Estimated by a model fitted to DFT

* I4/mmm Li2CN2(101) on R-3m BaNiF6(11-20): ML-predicted r²SCAN+rVV10 work per unit area to separate the interface into two free surfaces 0.8 J m⁻²
* I4/mmm In(110) on P63/mmc AuSn(10-11): ML-predicted r²SCAN+rVV10 work per unit area to separate the interface into two free surfaces 1.4 J m⁻²
* CsBr(110)/BaBiO3(10-1): ML-predicted r²SCAN+rVV10 work per unit area to separate the interface into two free surfaces 0.6 J m⁻²
* Ni(111)/PdSb2(111): ML-predicted r²SCAN+rVV10 work per unit area to separate the interface into two free surfaces 2.6 J m⁻²
* Ti2GaN(0001)/ThNi2(0001): ML-predicted r²SCAN+rVV10 work per unit area to separate the interface into two free surfaces 4.8 J m⁻²
* ScPt3(111)/Ba3V2O8(0001): ML-predicted r²SCAN+rVV10 (remark: this method failed a lab check: work of separation) work per unit area to separate the interface into two free surfaces 1.1 J m⁻²
* Im-3m Fe(100) on Pnma Nb2C(100): ML-predicted r²SCAN+rVV10 work per unit area to separate the interface into two free surfaces 3.7 J m⁻²
* Fm-3m Co2FeSi(110) on P63/mmc K3As(10-10): ML-predicted r²SCAN+rVV10 (remark: this method failed a lab check: work of separation) work per unit area to separate the interface into two free surfaces 1.1 J m⁻²
* Pd(111)/BaSnO3(100): ML-predicted r²SCAN+rVV10 (remark: this method failed a lab check: work of separation) work per unit area to separate the interface into two free surfaces 1.8 J m⁻²
* NaMgF3(101)/YTaO4(001): ML-predicted r²SCAN+rVV10 work per unit area to separate the interface into two free surfaces 1.6 J m⁻²
* KDyS2(10-14)/rhombohedral BaTiO3(11-20): ML-predicted r²SCAN+rVV10 work per unit area to separate the interface into two free surfaces 0.9 J m⁻²
* Ni(001)/N-terminated TaN(0001) (tungsten carbide type): ML-predicted r²SCAN+rVV10 (remark: this method has passed no lab check, and failed one on pairs that react) reversible work per unit area to separate the interface into two free surfaces 4.1 J m⁻²
* Ca(111)/thortveitite-type Sc2Si2O7(110): ML-predicted r²SCAN+rVV10 (remark: this method failed a lab check: a work of adhesion's change between two substrates) reversible work per unit area to separate the interface into two free surfaces 1.1 J m⁻²
* Ca(100)/SiO2(001) (P41212): ML-predicted r²SCAN+rVV10 (remark: this method failed a lab check: work of separation) work per unit area to separate the interface into two free surfaces 3 J m⁻²
* P63/mmc Mg(10-10) on P21212 Pd7Se4(110): ML-predicted r²SCAN+rVV10 work per unit area to separate the interface into two free surfaces 2.7 J m⁻²
* In(001)/GaF3(10-14): ML-predicted r²SCAN+rVV10 (remark: this method failed a lab check: work of separation) work per unit area to separate the interface into two free surfaces 0.5 J m⁻²